ML-r2SCAN meta-GGA predicts that the neutral tin vacancy in monoclinic Sn5SiO3 [P21] (Sn-rich) has an E_form of 1.08 eV.
ML-r2SCAN+rVV10 predicts that the (01-15) rhombohedral Rh2Si3Bi surface [R-3m] has a workfunction of 4.54 eV.
ML-r2SCAN meta-GGA predicts that the (110) tetragonal Mg2CdN2 surface [I4/mmm] has an IP of 4.35 eV.
ML-r2SCAN+rVV10 with HSE06 band edges predicts that a monoclinic TaAs2(10-1) contact on tetragonal Cu2CdSiTe4(001) (remark: this method failed a lab check) has an n-type barrier height of 0.85 eV.